fwiw the ML-estimated elastic stiffness c_11 of Cs0.1Na0.9Cl is 40.2 GPa